Estimates for ideal, clean interfaces

We ran ML-predicted r2SCAN+rVV10 on rhombohedral Pd20Te7(01-12) deposited on PbFCl-type LaSF(001) (remark: this method failed a lab check: work of separation) and found that its work of separation is 1 J/m².

When hexagonal CrSb(0001) deposited on cubic FeNi3(111) is calculated with ML-predicted r2SCAN+rVV10, the work of separation is 3.4 J/m².

We ran ML-predicted r2SCAN+rVV10 on marcasite-type NiSb2(010) deposited on tetragonal FePt(101) and found that its work of separation is 1.9 J/m².

When Cmcm TaB(010) on C2/m Sc2Si2O7(110) is calculated with ML-predicted r2SCAN+rVV10 (remark: this method failed a lab check: work of separation), the work of separation is 2.5 J/m².

We ran ML-predicted r2SCAN+rVV10 on P6/mmm YSi2(11-20) on I-42d SiO2(001) (remark: this method failed a lab check: work of separation) and found that its work of separation is 1.6 J/m².

We ran ML-predicted r2SCAN+rVV10 on CrB-type TaB(010) deposited on monoclinic Hf2Te(001) and found that its work of separation is 2.6 J/m².

We ran ML-predicted r2SCAN+rVV10 on a Ba(110)/MoSi2(001) stack (remark: this method has passed no lab check, and failed one on pairs that react) and found that its work of separation is 2.2 J/m².

When cubic LaH2(111) deposited on tetragonal YSi2(001) is calculated with ML-predicted r2SCAN+rVV10, the work of separation is 1.8 J/m².

We ran ML-predicted r2SCAN+rVV10 on Fd-3m NdPt2(100) on P4/mmm CoPt(001) and found that its work of separation is 4 J/m².

We ran ML-predicted r2SCAN+rVV10 on cubic YZn(100) deposited on cubic SrCl2(110) (remark: this method failed a lab check: work of separation) and found that its work of separation is 0.7 J/m².

We ran ML-predicted r2SCAN+rVV10 on I-42m NiSi3P4(100) on Fm-3m BaS(100) and found that its work of separation is 0.4 J/m².

We ran ML-predicted r2SCAN+rVV10 on I4/mmm Ca4As2O(101) on P4/mmm K2PdCl4(100) and found that its work of separation is 0.7 J/m².

When a K(110)/brookite-type TiO2(001) stack is calculated with ML-predicted r2SCAN+rVV10 (remark: this method failed a lab check: a work of adhesion's change between two substrates), the work of separation is 1 J/m².

When orthorhombic SrRuO3(010) deposited on chalcopyrite MgGeP2(001) is calculated with ML-predicted r2SCAN+rVV10 (remark: this method failed a lab check: work of separation), the work of separation is 2.4 J/m².

When P-3m1 Nd2O3(0001) on Cmcm KCuO2(010) is calculated with ML-predicted r2SCAN+rVV10, the work of separation is 0.6 J/m².

When cubic AgCl(110) deposited on tetragonal SnO2(110) is calculated with ML-predicted r2SCAN+rVV10, the work of separation is 1 J/m².